Surrogate-model predictions

Q: What does ML-r2SCAN+rVV10 give for Lu2Si2O7(110) (C2/m) on top of GeAsSe(001) (Pnna)?
A: The interface separation energy is 0.28 J/m².

Task: estimate the ML-r2SCAN+rVV10 result for SiC(110) (F-43m) on top of CuRhO2(01-12) (R-3m).
Answer: interface separation energy 3.31 J/m²

Task: estimate the ML-r2SCAN+rVV10 result for Ni3N(11-21) (P6_322) on top of Li2PdO2(001) (Immm) (remark: this method failed a lab check: work of separation).
Answer: interface separation energy 0.99 J/m²

Q: What does ML-r2SCAN+rVV10 give for Al(111) (Fm-3m) on top of Ir(110) (Fm-3m)?
A: The interface separation energy is 5.65 J/m².

Q: What does ML-r2SCAN+rVV10 give for P63/mmc Ti3SiC2(0001) on R-3m RbLaSe2(10-14) (remark: this method failed a lab check: work of separation)?
A: The interface separation energy is 1.43 J/m².

Task: estimate the ML-r2SCAN+rVV10 result for Tl(0001) (P6_3/mmc) on top of BaAg5(0001) (P6/mmm).
Answer: interface separation energy 1.38 J/m²

Q: What does ML-r2SCAN+rVV10 give for CrO2(100) (P4_2/mnm) on top of Te(10-10) (P3_121) (remark: this method failed a lab check: work of separation)?
A: The interface separation energy is 0.58 J/m².

Q: What does ML-r2SCAN+rVV10 give for Immm Na2PtO2(011) on I-42d AgAlTe2(101)?
A: The interface separation energy is 0.35 J/m².

Q: What does ML-r2SCAN+rVV10 give for P63/mmc AlTi4N3(0001) on Pm-3m PrB6(111)?
A: The interface separation energy is 4.05 J/m².

Q: What does ML-r2SCAN+rVV10 give for Al(001)/ZrO2(101) (tetragonal zirconia type) (remark: this method failed a lab check: a work of adhesion's change between two substrates)?
A: The work of interfacial separation per unit area is 0.87 J/m².

Task: estimate the ML-r2SCAN+rVV10 result for NiSb(10-11) (P6_3/mmc) on top of Pd3Sn(100) (Pm-3m).
Answer: interface separation energy 3.22 J/m²

Task: estimate the ML-r2SCAN+rVV10 result for CoB(210) (Pnma) on top of Nb4O5(100) (P4_2/nmc).
Answer: interface separation energy 3.58 J/m²

Q: What does ML-r2SCAN+rVV10 give for HfSi(210) (Pnma) on top of NbAs(001) (I4_1md)?
A: The interface separation energy is 3.57 J/m².

Q: What does ML-r2SCAN+rVV10 give for Mg(0001)/lithiophosphate-type Li3PO4(110) (remark: this method failed a lab check: a work of adhesion's change between two substrates)?
A: The work of interfacial separation per unit area is 0.39 J/m².

Q: What does ML-r2SCAN+rVV10 give for Co2MnSn(100) (Fm-3m) on top of CuAl(001) (C2/m)?
A: The interface separation energy is 3.98 J/m².

Task: estimate the ML-r2SCAN+rVV10 result for MgAu(110) (Pm-3m) on top of Pt(111) (Fm-3m).
Answer: interface separation energy 3.24 J/m²